Estimated by a model fitted to DFT

ML-predicted r²SCAN+rVV10 gives a film of Fd-3m silicon (100) on Pna21 bismuth indate (110) a work of separation per unit area of 1.5 J/m².

ML-predicted r²SCAN+rVV10 predicts that a film of R3m IGZO (11-20) on I4/mmm Sm2O2Te (103) has a work of separation per unit area of 1.4 J/m².

ML-predicted r²SCAN+rVV10 gives a film of Pm-3m PrCd (110) on I41/amd hafnium silicate (101) (remark: this method failed a lab check: work of separation) a work of separation per unit area of 1.7 J/m².

ML-predicted r²SCAN+rVV10 gives a lanthanum (111) coating on yttrium monosilicide (010) (CrB type) (remark: this method has passed no lab check, and failed one on pairs that react) an interface separation energy of 1.8 J/m².

ML-predicted r²SCAN+rVV10 predicts that a film of I4/mcm Pt3Ge (101) on Cm ScAl3N4 (010) [wurtzite (11-20)] (remark: this method failed a lab check: work of separation) has a work of separation per unit area of 2.4 J/m².

ML-predicted r²SCAN+rVV10 gives P-62m Pd2Si(10-10) on R-3m NaLuS2(0001) (remark: this method failed a lab check: work of separation) a work of separation per unit area of 0.6 J/m².

ML-predicted r²SCAN+rVV10 predicts that P-6m2 TaN(10-11) on Fd-3m C(111) (remark: this method failed a lab check: work of separation) has a work of separation per unit area of 5.7 J/m².

ML-predicted r²SCAN+rVV10 predicts that a film of P6/mmm LaGa2 (0001) on Fm-3m thorium mononitride (100) has a work of separation per unit area of 2 J/m².

ML-predicted r²SCAN+rVV10 gives P63/mmc Nb2GaC(10-10) on P42/mnm RuO2(100) a work of separation per unit area of 2.7 J/m².

ML-predicted r²SCAN+rVV10 gives a film of Fm-3m aluminum (100) on P6/mmm LaGa2 (10-11) a work of separation per unit area of 2 J/m².

ML-predicted r²SCAN+rVV10 predicts that P63/mmc Ru(10-10) on R-3m RbNdS2(10-14) (remark: this method failed a lab check: work of separation) has a work of separation per unit area of 1.7 J/m².

ML-predicted r²SCAN+rVV10 predicts that R-3c GaF3(10-14) on I-42d SiO2(100) has a work of separation per unit area of 2.2 J/m².

ML-predicted r²SCAN+rVV10 gives a film of P42/mnm iridium oxide (110) on Fm-3m potassium chloride (110) (remark: this method failed a lab check: work of separation) a work of separation per unit area of 0.9 J/m².

ML-predicted r²SCAN+rVV10 predicts that P-3m1 MgBr2(0001) on P-3m1 Ag2BaS2(0001) has a work of separation per unit area of 0.3 J/m².

ML-predicted r²SCAN+rVV10 predicts that a film of I4/mmm protactinium (101) on Pm-3m VIr3 (111) has a work of separation per unit area of 5.3 J/m².

ML-predicted r²SCAN+rVV10 gives a film of P6/mmm titanium diboride (10-11) on I4/mmm NbPd3 (001) a work of separation per unit area of 4.6 J/m².